These calculated values have been blurred a little, so none is exact

{"formula": "ferroelectric orthorhombic HfO2", "case": "substitutional N on the O site adjacent to substitutional Sr on the Hf site", "xc": "approximate HSE06", "acceptor level (0/−) below Ec [eV]": 4.31}